* C14Cl12BF2PO2 (Cc): ML-HSE06 hybrid DFT estimated E_gap 3.68 eV
* ScCuZnP2 (I-4m2): ML-HSE06 hybrid DFT estimated E_gap 0.00 eV
* Cs2In3Sb4Pb6Br29 (C2/c): ML-HSE06 hybrid DFT estimated E_gap 2.67 eV
* TaHSe (R-3m): ML-HSE06 hybrid DFT estimated E_gap 0.00 eV
* cadmium iodate (P-62m): ML-HSE06 hybrid DFT estimated E_gap 4.46 eV
* Sr2YUO6 (P21/c): ML-HSE06 hybrid DFT estimated E_gap 4.01 eV
* Hf14SnTcO32 (P1): ML-HSE06 hybrid DFT estimated E_gap 3.45 eV
* RaTaVSe4 (Pbcm): ML-HSE06 hybrid DFT estimated E_gap 0.90 eV
* SrMgO2 (I41/amd): ML-GW (G₀W₀@r²SCAN) estimated E_gap 5.54 eV
* Sr3Zn2O5 (C2): ML-HSE06 hybrid DFT estimated E_gap 3.47 eV
* SrTa2N4 (P21/c): ML-HSE06 hybrid DFT estimated E_gap 3.36 eV
* strontium metaniobate (Pmma): ML-DD-RSH-CAM with spin-orbit coupling estimated E_gap 4.48 eV
* RbK2HgCl5 (Immm): ML-HSE06 hybrid DFT estimated E_gap 3.16 eV
* LuTa7O12 (P21/c): ML-GW (G₀W₀@HSE06) estimated E_gap 1.38 eV
* Mg2Ga2Ge3N2O8 (Cm): ML-HSE06 hybrid DFT estimated E_gap 3.64 eV
* Eu3Cr2O7 (P-1): ML-HSE06 hybrid DFT estimated E_gap 0.05 eV
* K8Br5Cl3 (R-3m): ML-HSE06 hybrid DFT estimated E_gap 5.84 eV
* Rb2Mg5Y4N8 (C2/c): ML-HSE06 hybrid DFT estimated E_gap 2.67 eV
* magnesium selenide (Cmmm): ML-DD-r²SCANH with spin-orbit coupling estimated E_gap 3.24 eV
* ZnIn2Si3Sb (P4/nmm): ML-HSE06 hybrid DFT estimated E_gap 0.00 eV
* Ce3Co5Al19 (Cmcm): ML-HSE06 hybrid DFT estimated E_gap 0.00 eV
* lorandite (TlAsS2): ML-HSE06 hybrid DFT estimated E_gap 2.17 eV
* Na3LiGe2S6 (C2/m): ML-HSE06 hybrid DFT estimated E_gap 2.90 eV
* AmCrV2O6 (R3): ML-HSE06 hybrid DFT estimated E_gap 1.75 eV